# A fitted model's guesses for possibly hypothetical materials

[ML-r2SCAN+rVV10] ordered MoSe1.5S0.5 (P-6m2): mean linear CTE at 300 K = 7.8 ppm/°C
[ML-DFT (r2SCAN)] Bi2TeF4 (Cm): mean linear CTE at 300 K = 21.1 ppm/°C
[ML-r2SCAN, quasi-harmonic to first order] CaBeSi (P63/mmc): direction-averaged linear expansion coefficient αL(300 K) computed with the r2SCAN functional = 11.7 ppm/°C
[ML-DFT (r2SCAN)] SnTe2O6 (P2_1/c): mean linear CTE at 300 K = 7.8 ppm/°C
[ML-DFT (r2SCAN)] Lu2GeO5 (C2/c): mean linear CTE at 300 K = 5.2 ppm/°C
[ML-r2SCAN, quasi-harmonic to first order] AlTc2Ti3 (P-3m1): direction-averaged linear expansion coefficient αL(300 K) computed with the r2SCAN functional = 7.0 ppm/°C
[ML-DFT (r2SCAN)] GaZn2MgN3 (R3m): mean linear CTE at 300 K = 7.5 ppm/°C
[ML-r2SCAN, quasi-harmonic to first order] Ga3LaRaS7 (Cmm2): direction-averaged linear expansion coefficient αL(300 K) computed with the r2SCAN functional = 10.7 ppm/°C
[ML-r2SCAN+rVV10, quasi-harmonic to first order] Sc2Si (P4/nmm): direction-averaged linear expansion coefficient αL(300 K) computed with the r2SCAN functional = 9.8 ppm/°C
[ML-r2SCAN, quasi-harmonic to first order] TaSc2 (I4/mcm): direction-averaged linear expansion coefficient αL(300 K) computed with the r2SCAN functional = 8.8 ppm/°C
[ML-DFT (r2SCAN)] La2O3 (P-3m1): mean linear CTE at 300 K = 11.2 ppm/°C
[ML-r2SCAN+rVV10, quasi-harmonic to first order] Li3YN2 (P-3m1): direction-averaged linear expansion coefficient αL(300 K) computed with the r2SCAN functional = 16.0 ppm/°C
[ML-DFT (r2SCAN)] TaTi3Se4 (Pm-3m): mean linear CTE at 300 K = 13.0 ppm/°C
[ML-r2SCAN, quasi-harmonic to first order] InAu6Pd (Amm2): direction-averaged linear expansion coefficient αL(300 K) computed with the r2SCAN functional = 17.7 ppm/°C
[ML-r2SCAN, quasi-harmonic to first order] ThSc3B8 (P6/mmm): direction-averaged linear expansion coefficient αL(300 K) computed with the r2SCAN functional = 6.5 ppm/°C
[ML-r2SCAN, quasi-harmonic to first order] CsScSe2 (R3m): direction-averaged linear expansion coefficient αL(300 K) computed with the r2SCAN functional = 15.7 ppm/°C
[ML-DFT (r2SCAN)] NaScZrO4 (Pmc21): mean linear CTE at 300 K = 10.4 ppm/°C
[ML-r2SCAN+rVV10] WMn2Se3S (P2/m): mean linear CTE at 300 K = 12.5 ppm/°C
[ML-r2SCAN+U] CaZnSnWO6 (R-3m): mean linear CTE at 300 K = 13.6 ppm/°C
[ML-DFT (r2SCAN)] InZnScGeO6 (P2_1/m): mean linear CTE at 300 K = 5.8 ppm/°C
[ML-r2SCAN+rVV10] Cd7ZnTe8 (F-43m): mean linear CTE at 300 K = 5.2 ppm/°C
[ML-r2SCAN, quasi-harmonic to first order] AlBi3O6 (Cmc2_1): direction-averaged linear expansion coefficient αL(300 K) computed with the r2SCAN functional = 12.8 ppm/°C
[ML-r2SCAN, quasi-harmonic to first order] Au3Tb3Sb4 (I-43d): direction-averaged linear expansion coefficient αL(300 K) computed with the r2SCAN functional = 13.5 ppm/°C
[ML-r2SCAN, quasi-harmonic to first order] SnCoF6 (R-3): direction-averaged linear expansion coefficient αL(300 K) computed with the r2SCAN functional = 23.9 ppm/°C